Surrogate-model predictions

NbAs(103) deposited on Li(110) was studied in estimated r2SCAN+rVV10, where its work per unit area to separate the interface into two free surfaces equals 2.05 J/m2.

Within estimated r2SCAN+rVV10, Pm-3m NiAl(110) on I4/mmm NbGa3(112) is found to have a work per unit area to separate the interface into two free surfaces of 2.73 J/m2.

Within estimated r2SCAN+rVV10, P21/c Pt5Se4(001) on I-4 Ni3P(100) is found to have a work per unit area to separate the interface into two free surfaces of 1.87 J/m2.

Within estimated r2SCAN+rVV10, Cu3Au(111) on NaTaO3(001) (orthorhombic perovskite structure) (remark: this method failed a lab check: a work of adhesion's change between two substrates) is found to have a reversible work per unit area to separate the interface into two free surfaces of 0.77 J/m2.

ScGe(111) deposited on CuAlSe2(103) was studied in estimated r2SCAN+rVV10 (remark: this method failed a lab check: work of separation), where its work per unit area to separate the interface into two free surfaces equals 1.29 J/m2.

Ta3Al2C(110) deposited on PbS(110) was studied in estimated r2SCAN+rVV10 (remark: this method failed a lab check: work of separation), where its work per unit area to separate the interface into two free surfaces equals 2.03 J/m2.

Rh2P(100) deposited on Cr3Si(100) was studied in estimated r2SCAN+rVV10, where its work per unit area to separate the interface into two free surfaces equals 5.04 J/m2.

Within estimated r2SCAN+rVV10, a film of Rh(111) on Ti-terminated Ti2SnC(0001) (211 MAX structure) (remark: this method has passed no lab check, and failed one on pairs that react) is found to have a reversible work per unit area to separate the interface into two free surfaces of 5.86 J/m2.

Hf(0001) deposited on Nb(100) was studied in estimated r2SCAN+rVV10, where its work per unit area to separate the interface into two free surfaces equals 3.92 J/m2.

Within estimated r2SCAN+rVV10, Ti3Al(0001) deposited on WB2(0001) is found to have a work per unit area to separate the interface into two free surfaces of 6.35 J/m2.

a film of AgMg(110) on VN(110) (rock salt structure) was studied in estimated r2SCAN+rVV10 (remark: this method has passed no lab check, and failed one on pairs that react), where its reversible work per unit area to separate the interface into two free surfaces equals 2.27 J/m2.

Within estimated r2SCAN+rVV10, K2Se(110) deposited on Ge4As2Te7(0001) is found to have a work per unit area to separate the interface into two free surfaces of 0.28 J/m2.

Within estimated r2SCAN+rVV10, Sn(110) deposited on CsF(110) (remark: this method failed a lab check: work of separation) is found to have a work per unit area to separate the interface into two free surfaces of 0.43 J/m2.

TmTl(111) deposited on BaCO3(100) was studied in estimated r2SCAN+rVV10 (remark: this method failed a lab check: work of separation), where its work per unit area to separate the interface into two free surfaces equals 1.33 J/m2.

Within estimated r2SCAN+rVV10, MgCu2(100) deposited on Ca(100) is found to have a work per unit area to separate the interface into two free surfaces of 1.87 J/m2.

Pd4Se(100) deposited on Zr2InN(0001) was studied in estimated r2SCAN+rVV10, where its work per unit area to separate the interface into two free surfaces equals 4.77 J/m2.

Within estimated r2SCAN+rVV10, a film of Al(111) on Mo2N(100) (anti-anatase structure) (remark: this method has passed no lab check, and failed one on pairs that react) is found to have a reversible work per unit area to separate the interface into two free surfaces of 2.84 J/m2.

Within estimated r2SCAN+rVV10, SrTl(110) deposited on Na2HgO2(110) (remark: this method failed a lab check: work of separation) is found to have a work per unit area to separate the interface into two free surfaces of 1.02 J/m2.

Within estimated r2SCAN+rVV10, Pt3Ge(112) deposited on CuInS2(110) (remark: this method failed a lab check: work of separation) is found to have a work per unit area to separate the interface into two free surfaces of 1.52 J/m2.

Fe(110) deposited on YbHg(111) was studied in estimated r2SCAN+rVV10, where its work per unit area to separate the interface into two free surfaces equals 2.41 J/m2.

Within estimated r2SCAN+rVV10, HfTe2(0001) deposited on Ag2SeO4(011) (remark: this method failed a lab check: work of separation) is found to have a work per unit area to separate the interface into two free surfaces of 0.42 J/m2.

CuSe2(001) deposited on Pm(0001) was studied in estimated r2SCAN+rVV10, where its work per unit area to separate the interface into two free surfaces equals 3.27 J/m2.

Within estimated r2SCAN+rVV10, Ta2Ni(211) deposited on NiGe(101) is found to have a work per unit area to separate the interface into two free surfaces of 4.47 J/m2.

Within estimated r2SCAN+rVV10, In(110) deposited on Si(111) (remark: this method failed a lab check: work of separation) is found to have a work per unit area to separate the interface into two free surfaces of 1.85 J/m2.

ThP(100) deposited on Co2MnAl(100) was studied in estimated r2SCAN+rVV10, where its work per unit area to separate the interface into two free surfaces equals 3.05 J/m2.

Pnma GeSe(100) on P-3m1 Pr2O3(0001) was studied in estimated r2SCAN+rVV10, where its work per unit area to separate the interface into two free surfaces equals 0.55 J/m2.

Within estimated r2SCAN+rVV10, TaGe2(0001) deposited on TbZn(111) is found to have a work per unit area to separate the interface into two free surfaces of 3.1 J/m2.

Within estimated r2SCAN+rVV10, V8N(110) deposited on ErMg(100) is found to have a work per unit area to separate the interface into two free surfaces of 3.21 J/m2.

P63/mmc Os(10-10) on P-3m1 SrMg2As2(10-11) was studied in estimated r2SCAN+rVV10 (remark: this method failed a lab check: work of separation), where its work per unit area to separate the interface into two free surfaces equals 1.98 J/m2.

Within estimated r2SCAN+rVV10, ScB2(11-20) deposited on Ca4Bi2O(001) (remark: this method failed a lab check: work of separation) is found to have a work per unit area to separate the interface into two free surfaces of 1.21 J/m2.

Within estimated r2SCAN+rVV10, TaP(001) deposited on Li(100) is found to have a work per unit area to separate the interface into two free surfaces of 2.6 J/m2.

Within estimated r2SCAN+rVV10, Pm-3m TbMg(110) on P63/mmc MnAs(10-10) is found to have a work per unit area to separate the interface into two free surfaces of 2.07 J/m2.